Surrogate-model predictions

Q: What does estimated HSE06 give for interstitial Cu next to interstitial vanadium (V, which isn't a vacancy) in monoclinic HfO2 in P21/c?
A: The binding energy E_b (E_F at the CBM, energy released on pairing) is 0.42 eV.

Q: What does ML-estimated HSE06 give for a single F atom replacing O paired with I occupying one O site at nearest-neighbour distance in alpha-Al2O3 in R-3c (remark: shallow levels aren't counted)?
A: The 0/-2 level, VBM-referenced is 7.5 eV.

Q: What does surrogate r2SCAN give for the Be_Cd–V_Cd complex [-2] in CdTe (zinc-blende)?
A: The diffusion barrier is 1.62 eV.

Task: estimate the ML-HSE06 result for a complex of the P_In substitutional defect and the P_O substitutional defect at nearest-neighbour separation in c-In2O3.
Answer: binding energy (attraction positive) for P_In(+2) + P_O(+5) → P_In–P_O(+7) -0.82 eV

Task: estimate the surrogate HSE result for P on Si's site next to vanadium (V, which isn't a vacancy) on Si's site in 3C-SiC in F-43m.
Answer: binding energy (positive if they attract) (P_Si(+1) + vanadium_Si(+1) → P_Si–vanadium_Si(+2)) -0.46 eV

Task: estimate the surrogate HSE06 result for the Sn_La substitutional defect and the La vacancy side by side in hexagonal La2O3 (remark: shallow levels aren't counted).
Answer: thermodynamic charge transition level (-2/-4) from the valence band 3.95 eV

Q: What does ML-HSE06 give for the Bi_Si-Pd_Si complex in Si-I?
A: The binding energy at E_F = the conduction band's bottom is 0.79 eV.

Task: estimate the ML-predicted HSE06 result for the Cu interstitial and S on the O sublattice on neighbouring sites in hafnon (HfSiO4).
Answer: binding energy of the pair in charge state +1 0.71 eV

Q: What does surrogate HSE06 give for Te occupying one P site paired with Li at an interstitial site at nearest-neighbour distance in zinc-blende GaP in F-43m?
A: The charge-neutral pair binding energy is -0.2 eV.

Q: What does ML-estimated HSE06 give for the Ta_Ga-H_i complex in zinc-blende GaAs in F-43m (remark: shallow levels aren't counted)?
A: The ε(+1/0) referenced to the valence band edge is 0.98 eV.

Q: What does estimated HSE06 give for interstitial Be next to interstitial N in In0.5Ga0.5As, with In and Ga in alternate (001) planes (the real alloy is mostly random)?
A: The binding energy (positive if they attract) (between neutral defects) is 1.7 eV.

Task: estimate the ML-HSE06 result for a complex of a manganese atom occupying a tin site and substitutional yttrium on the tin sublattice in α-SnO in P4/nmm.
Answer: defect-pair binding energy for Mn_Sn(0) + Y_Sn(+1) → Mn_Sn–Y_Sn(+1) 0.23 eV

Task: estimate the ML-predicted HSE06 result for a complex of the Sc_Sr substitutional defect and the Mo_Sr substitutional defect at nearest-neighbour separation in tetragonal SrTiO3 (remark: shallow levels aren't counted).
Answer: +1/0 thermodynamic level (from VBM) 3.31 eV

Q: What does estimated r2SCAN give for Mg migration by the vacancy mechanism in TiSi2 in Fddd (C54, on Ti's site, paired with a vacancy of Ti)?
A: The migration energy is 3.93 eV.

Task: estimate the ML-r2SCAN result for interstitially diffusing Mn with charge +3 in Hf0.5Zr0.5O2 in hafnia's polar orthorhombic form, with Hf and Zr in alternate (001) planes.
Answer: activation energy for migration 2.19 eV

Task: estimate the ML-r2SCAN result for migration of interstitial Al in SiGe in F-43m (ordered zinc-blende, charge +3).
Answer: kinetic barrier to long-range diffusion 0.95 eV